ML estimates for real and hypothetical materials (not simulated directly)

Q: What does ML-RPBE give for the (110) surface plane of TiVAl2 in I4/mmm?
A: The energy of carbon adsorption with the revised Perdew–Burke–Ernzerhof (RPBE) functional is 1.4 eV.

Q: What does an ML model of the study of adsorption in HSE06+D4 (starting from r2SCAN's structures) give for the (110) surface plane of MgCoGeS4 in Imma?
A: The HSE06-D4 adsorption energy of NH3 is -1.2 eV.

Q: What does an ML model of the study of adsorption in HSE06+D4 (starting from r2SCAN's structures) give for the (100) surface plane of Cs3Al2GaSi3 in P4/mmm?
A: The ΔE_N* (HSE06+D4) is -0.5 eV.

Task: estimate the ML-DFT-r2SCAN result for the (01-15) surface plane of Er2Co3Ge in R-3m.
Answer: r2SCAN-calculated oxygen adsorption energy ΔE_O -2.3 eV

Task: estimate the ML-RPBE result for the (130) surface plane of Cr6SiN4 in Cmcm.
Answer: energy of hydrogen adsorption with the revised Perdew–Burke–Ernzerhof (RPBE) functional -0.4 eV

Task: estimate the ML-RPBE result for the (001) surface plane of Ca3ZnGa2 in Cmmm.
Answer: energy of hydrogen adsorption with the revised Perdew–Burke–Ernzerhof (RPBE) functional -0.3 eV

Task: estimate the ML-BEEF-vdW, on RPBE's structures result for the (011) surface plane of Be4Nb3W in Imm2.
Answer: ΔE_OH* (BEEF-vdW) -1.8 eV

Q: What does ML-BEEF-vdW, on RPBE's structures give for the (001) surface plane of AuCd-type MoPt?
A: The adsorption energy ΔE_O calculated with the BEEF-vdW functional is -0.6 eV.

Task: estimate the ML model of the study of adsorption in HSE06+D4 (starting from r2SCAN's structures) result for the (31-1) surface plane of Sr2Zr3O8 in C2/m.
Answer: ΔE_F* (HSE06+D4) 1.1 eV

Q: What does ML-DFT-r2SCAN give for the (001) surface plane of MoCo2Pt in I-4m2?
A: The r2SCAN-calculated fluorine adsorption energy ΔE_F is -1.0 eV.

Task: estimate the ML-RPBE result for the (110) surface plane of PdRhAs4 in P2/m.
Answer: energy of carbon adsorption with the revised Perdew–Burke–Ernzerhof (RPBE) functional 3.8 eV

Task: estimate the ML-RPBE result for the (111) surface plane of CaSnGe2Se4 in P-4m2.
Answer: energy of hydrogen adsorption with the revised Perdew–Burke–Ernzerhof (RPBE) functional 0.5 eV